Calculated results with some random noise added

crystal & symmetry & system & method & remark & result \\
\hline
wurtzite AlN & - & nearest-neighbour pair of Mg on the Al sublattice and Ge at a site normally held by Al & approximate HSE06 & - & binding energy (positive if they attract) (Fermi level at mid-gap) 0.62 eV \\
cubic GaAs & - & single Ga atom replacing As as a nearest neighbour of Ga on the As sublattice & approximate HSE06 & - & neutral binding energy 0.85 eV \\
cubic InP & F-43m & vacant In site directly beside a single O atom replacing P & approximate HSE06 & O_P–v_In can rearrange into a lower defect; v_In can rearrange into a lower defect & fixed-charge binding energy for O_P(+1) + v_In(-2) → O_P–v_In(-1) 1.87 eV \\
rock-salt MgO & - & V_Mg-V_Mg pair & approximate HSE06 & - & complex binding energy, v_Mg(-2) + v_Mg(-1) → v_Mg–v_Mg(-3) -0.46 eV \\
monoclinic HfO2 & P21/c & Si on Hf's site next to a vacancy of O & approximate HSE06 & some electrons of Si_Hf(-2) may be the host's own & reaction energy gain for Si_Hf(-2) + v_O(0) → Si_Hf–v_O(-2) 0.84 eV \\
cubic diamond (C) & - & complex of a C_i interstitial and interstitial H & approximate HSE06 & - & binding energy for C_i(0) + H_i(0) → C_i–H_i(0) 4.04 eV \\
α-quartz SiO2 & - & first-neighbour pair formed by a single C atom replacing O and the S-on-O substitution & approximate HSE06 & C_O–S_O(-2) has rearranged away from the named sites & binding energy associated with C_O(-2) + S_O(0) → C_O–S_O(-2) 1.79 eV \\
silicon & - & Na at an interstitial site adjacent to C on the Si sublattice & approximate HSE06 & - & binding energy (positive if they attract) (C_Si(0) + Na_i(+1) → C_Si–Na_i(+1)) -0.16 eV \\
rutile GeO2 & - & Ga on Ge's site next to Sb on Ge's site & approximate HSE06 & - & equilibrium binding energy at mid-gap 0.32 eV \\
alpha-SnO & - & complex of K on the Sn sublattice and Y substituting for Sn at nearest-neighbour separation & approximate HSE06 & - & charge-neutral pair binding energy 0.65 eV \\
4H-silicon carbide & - & silicon-site scandium adjacent to silicon-site vanadium & approximate HSE06 hybrid DFT & - & binding energy of the complex for Sc(Si)^1- + vanadium(Si)^0 -> (Sc(Si)–vanadium(Si))^1- (> 0 is attractive) 0.36 eV \\
germanium & - & As_Ge-As_Ge complex & approximate HSE06 & - & stabilization energy of the pair in As_Ge(+1) + As_Ge(+1) → As_Ge–As_Ge(+2) -0.67 eV \\
hexagonal GaN & - & S_N-H_i pair & approximate HSE06 & - & binding energy (attraction positive) for S_N(+1) + H_i(+1) → S_N–H_i(+2) -0.15 eV \\
β-Ga2O3 & - & vacant Ga site next to an O vacancy & approximate HSE06 & v_Ga–v_O can rearrange into a lower defect; v_Ga can rearrange into a lower defect & fixed-charge binding energy (q = -1) 3.53 eV \\
rhombohedral LaAlO3 & R-3c & complex of a single La vacancy and Mg occupying one Al site at nearest-neighbour separation & approximate HSE06 & the host may rearrange around Mg_Al–v_La(0) & fixed-charge binding energy for Mg_Al(0) + v_La(0) → Mg_Al–v_La(0) 1.41 eV \\
zinc-blende SiGe & - & nearest-neighbor pair of P on the Si site and a P_Si substitution, an ordered alloy & approximate HSE06 & P_Si–P_Si(+2) can rearrange into a lower defect; P_Si–P_Si can rearrange into a lower defect; P_Si(+1) can rearrange into a lower defect & binding energy when E_F lies at the valence band's top -0.44 eV \\
HfZrO4 & Pc & Al substituting for Zr paired with La substituting for Hf, an ordered alloy & approximate HSE06 & the host may rearrange around Al_Zr–La_Hf(+1); the host may rearrange around La_Hf(+1) & binding energy (positive if they attract) (Al_Zr(0) + La_Hf(+1) → Al_Zr–La_Hf(+1)) 1.77 eV \\
InGaZnO4 & P2/m & Al on Ga's site next to Al on Ga's site, an ordered alloy & approximate HSE06 & - & complex binding energy with E_F at mid-gap 0.24 eV \\
anatase TiO2 & - & F on O's site next to a vacancy of O & approximate HSE06 & - & reaction energy gain for F_O(+1) + v_O(+2) → F_O–v_O(+3) -0.52 eV \\
orthorhombic Si2N2O & - & Al on Si's site next to a vacancy of N & approximate HSE06 & Al_Si–v_N can rearrange into a lower defect; v_N(0) can rearrange into a lower defect; v_N can rearrange into a lower defect & binding energy of the neutral pair 4 eV \\
wurtzite ZnO & - & Si on Zn's site next to Sn on Zn's site & approximate HSE06 & - & fixed-charge binding energy for Si_Zn(+2) + Sn_Zn(+1) + e⁻ → Si_Zn–Sn_Zn(+2) -0.03 eV \\
zircon (ZrSiO4) & - & complex of a N_O substitution and substitutional N on the O sublattice & approximate HSE06 & N_O–N_O(+4) may not be converged; the host may rearrange around N_O–N_O(+4) & binding energy (positive if they attract) (N_O(+2) + N_O(+2) → N_O–N_O(+4)) 3.39 eV \\
α-Al2O3 & - & F_O-Hf_Al pair & approximate HSE06 & - & binding energy of the -1 complex 2.28 eV \\
zinc-blende AlAs & F-43m & Si_Al-V_As pair & approximate HSE06 & Si_Al–v_As can rearrange into a lower defect & pair binding energy (Si_Al(+1) + v_As(-1) + e⁻ → Si_Al–v_As(-1)) 1.09 eV \\